Approximate values from a learned model for materials that may not exist.

We ran ML-r2SCAN+rVV10 with HSE06 band edges on Fm-3m Fe3Si(111) on Pca21 HfO2(100) (remark: this method failed a lab check) and found that its electron Schottky barrier is 1.7 eV.
When Pm-3m YMg(100) on Cmc21 Bi2SiO5(100) is calculated with ML-r2SCAN+rVV10 with HSE06 band edges (remark: this method failed a lab check), the electron Schottky barrier is 1.1 eV.
When a NaCl-type TbAs(100)/tetragonal AlInP2(100) [zincblende (110)] Schottky contact is calculated with ML-r2SCAN+rVV10 with HSE06 band edges (remark: this method failed a lab check; 4f levels left out), the electron Schottky barrier is 1.1 eV.
When a cubic AuZn(100)/orthorhombic Cd2GeAs4(100) Schottky contact is calculated with ML-r2SCAN+rVV10 with HSE06 band edges (remark: this method failed a lab check), the electron Schottky barrier is 0.6 eV.
When a hexagonal WN(10-10)/rhombohedral B6P(10-11) Schottky contact is calculated with ML-r2SCAN+rVV10 with HSE06 band edges (remark: this method failed a lab check), the electron Schottky barrier is 1.3 eV.
We ran ML-r2SCAN+rVV10 with HSE06 band edges on a tetragonal HfSiS(001)/orthorhombic Cd2GeAs4(100) Schottky contact (remark: this method failed a lab check) and found that its electron Schottky barrier is 0.5 eV.
We ran ML-r2SCAN+rVV10 with HSE06 band edges on an orthorhombic CaTi2O4(001)/rhombohedral RbDyS2(0001) Schottky contact (remark: this method failed a lab check; 4f levels left out) and found that its electron Schottky barrier is 2.7 eV.
When I-42m V3S(100) on P63mc AlP(10-10) is calculated with ML-r2SCAN+rVV10 with HSE06 band edges (remark: this method failed a lab check), the electron Schottky barrier is 0.9 eV.
When Pm-3m CuAu3(111) on P-4m2 HgCdTe2(001) [zincblende (100)] is calculated with ML-r2SCAN+rVV10 with HSE06 band edges (remark: this method failed a lab check), the electron Schottky barrier is -0.2 eV.
When a MgCu2-type YPt2(111)/tetragonal AlGaAs2(100) [zincblende (110)] Schottky contact is calculated with ML-r2SCAN+rVV10 with HSE06 band edges (remark: this method failed a lab check), the electron Schottky barrier is 0.9 eV.
We ran ML-r2SCAN+rVV10 with HSE06 band edges on a B2 PrCd(110)/α-SrTa2O6(100) Schottky contact (remark: this method failed a lab check; 4f levels left out) and found that its electron Schottky barrier is 0.1 eV.
We ran ML-r2SCAN+rVV10 with HSE06 band edges on P63/mmc Ti2GaN(0001) on P-3m1 BaMg2As2(0001) (remark: this method failed a lab check) and found that its electron Schottky barrier is 0.0 eV.
When C2/m Nb6C5(11-1) on R-3 NiTiO3(0001) is calculated with ML-r2SCAN+rVV10 with HSE06 band edges (remark: this method failed a lab check), the electron Schottky barrier is 0.9 eV.
We ran ML-r2SCAN+rVV10 with HSE06 band edges on an orthorhombic Ag3Sn(100)/hexagonal BN(0001) Schottky contact (remark: this method failed a lab check) and found that its electron Schottky barrier is 2.9 eV.
When a cubic ScPt3(110)/orthorhombic GeS(100) Schottky contact, fit 2 is calculated with ML-r2SCAN+rVV10 with HSE06 band edges (remark: this method failed a lab check), the electron Schottky barrier is 0.8 eV.
When an orthorhombic BaPd(010)/tetragonal Si3Ge(112) [diamond structure (110)] Schottky contact is calculated with ML-r2SCAN+rVV10 with HSE06 band edges (remark: this method failed a lab check), the electron Schottky barrier is 0.6 eV.